All values below are estimates from a machine-learned model of what the named method would give, not calculations or measurements. Some random noise has been added.

Within the estimated r2SCAN approximation, the impurity-modified work of separation for the Cu(001)/anti-anatase-type Mo2N(001) junction incorporating F at 13.3 atoms per nm² (remark: not checked against measurements) takes the value about 1.53 J/m^2.
In estimated HSE06, the binding energy (positive if they attract) (between neutral defects) associated with the Se-O pair (Se_O–O_i) in beta-Ga2O3 (C2/m) is about 0.08 eV.
For reference, the estimated r2SCAN segregation energy (negative when the best interface site is more stable than a site inside the semiconductor) for the Be_Si substitutional defect in the interfacial region of PdGa (relaxed from COD 8103055)/Si(111) (remark: an idealized interface) is -1.6 eV.
Property: work of adhesion (energy per area to part the interface into relaxed surfaces, leaving the impurity where the energy is lower); system: Cu(001) in contact with ζ-Fe2N-type V2C(111) across an interface containing B impurities at 6.7e14 cm⁻² (remark: not checked against measurements); estimated r2SCAN value: about 3.2 J/m^2.
Estimated HSE06 | the W_Mo–Zr_i complex in 2H-MoS2 (P63/mmc) | binding energy (positive if they attract) (between neutral defects) | 1.3 eV
Our estimated r2SCAN estimate of the interfacial dopant segregation energy for the Cu interstitial sitting between the HfGe2 film and the Si(100) surface (remark: an idealized interface) is about -1.1 eV.
For the Ag(001)/ζ-Fe2N-type W2C(111) junction incorporating C at 11.2 atoms per nm² (remark: this method has passed no lab check, and failed one on pairs that react), we find the estimated r²SCAN+rVV10 relaxed interfacial work of separation to be 1.5 J/m^2.
Here the segregation energy (negative when the best interface site is more stable than a site inside the semiconductor) for an interstitial C atom at the interface between IrGe and Ge(110) (remark: an idealized interface) is given by estimated r2SCAN as -2.39 eV.
As for the Pt_i–C_i pair in zinc-blende Si0.5Ge0.5 (ordered alloy), the E_bind (energy released on pairing) for neutral defects with estimated HSE06 comes out at about 1.6 eV.
The estimated r2SCAN data give the segregation energy (energy change on moving the dopant from inside the semiconductor to its most stable interface site) for a single Sb atom replacing Si at the interface that Si(111) forms with AgZn (relaxed from COD 9008800) (remark: an idealized interface) as -1.28 eV.
For the binding energy for neutral pair from neutral constituents (positive if bound) of the (Ba_{Ge} + Al_{Ge}) complex in germanium (Ge), estimated HSE06 yields about 0.73 eV.
For the pair binding energy (positive if bound) for neutral defects of Be on Si's site next to interstitial Ni in HfSiO4 (I41/amd), estimated HSE06 yields 7.4 eV.
Modelling the 1NN complex of a single Ti adatom with one Zr atom adsorbed on the sheet in ML WSe2 with estimated HSE06, one finds that the binding energy (separated minus paired, all defects neutral) is 2.3 eV.
Note on P on the Si sublattice at the Si(111) face beneath a layer of Cr (bcc) (remark: an idealized interface): best-site segregation energy (interface minus semiconductor interior) with estimated r2SCAN is about -1.44 eV.
Estimated HSE06 puts the binding energy (positive if they attract) (between neutral defects) for S on Ge's site next to interstitial Co in diamond-cubic Ge (Fd-3m) at 1.57 eV.
With the estimated HSE06 functional, the binding energy for neutral pair from neutral constituents (positive = bound) for the Ta–vacancy complex (Ta_{Be}–Vac_{Be}) in wurtzite beryllium oxide works out to 9.0 eV.
Within the estimated HSE06 approximation, the complex binding energy (neutral defects, energy released on pairing) for the Fᵢ–Pt_Ge center in zinc blende Si₀.₅Ge₀.₅ (ordered alloy) takes the value 0.7 eV.
For the association energy for neutral defects (energy released on pairing) of H_i-Mg_Ge in rutile GeO2, estimated HSE06 yields about 3.8 eV.
